Neural-network predictions for possibly hypothetical materials (not simulated directly).

[ML-r2SCAN+rVV10 with HSE06 band edges] HfSiO₄(101)/Li(110) interface: electron barrier = 2.09 eV
[ML-DFT-r2SCAN] Hf₂IrCuGa₄ in P3m1: estimated band gap = 0.00 eV